Estimated by a model fitted to DFT

When Bi(0001)/BaO(001) is calculated with ML-r2SCAN+rVV10 (remark: this method failed a lab check: a work of adhesion's change between two substrates), the work of interfacial separation per unit area is 0.4 J m⁻².
When R-3m Ca2PI(0001) on R-3m TlBiS2(01-12) is calculated with ML-r2SCAN+rVV10, the interface separation energy is 0.8 J m⁻².
When TiN(001)/Mo-terminated Mo3Si(001) is calculated with ML-r2SCAN+rVV10 (remark: this method has passed no lab check, and failed one on pairs that react), the work of interfacial separation per unit area is 2.4 J m⁻².
We ran ML-r2SCAN+rVV10 on hexagonal TiB2(10-11) deposited on face-centered cubic Pt(110) and found that its interface separation energy is 4.7 J m⁻².
When C15 PrPt2(111) deposited on body-centered cubic Nb(110) is calculated with ML-r2SCAN+rVV10, the interface separation energy is 3.5 J m⁻².
When tetragonal Nb5Si3(101) deposited on body-centered cubic Na(110) is calculated with ML-r2SCAN+rVV10, the interface separation energy is 1.3 J m⁻².
When cubic TiC(100) deposited on β-Li3Sb(100) is calculated with ML-r2SCAN+rVV10 (remark: this method failed a lab check: work of separation), the interface separation energy is 0.9 J m⁻².
When orthorhombic AlO2H(100) deposited on PbFCl-type LaSF(001) is calculated with ML-r2SCAN+rVV10, the interface separation energy is 0.3 J m⁻².